Machine-learning estimates, not calculations

Task: estimate the surrogate r2SCAN+rVV10 result for a Sc3InN(110)/RbHoSe2(10-14) junction (remark: this method failed a lab check: work of separation).
Answer: work of separation 1.09 J m-2